ML-r2SCAN+rVV10 with HSE06 band edges predicts that the ML PtS<sub>2</sub>/ZrC(100) interface (remark: this method failed a lab check) has an n-type barrier height of 0.6 eV.
ML-r2SCAN+rVV10 with HSE06 band edges gives the ML MoSi<sub>2</sub>N<sub>4</sub>/Ni(111) interface (remark: this method failed a lab check) an n-type barrier height of 0.2 eV.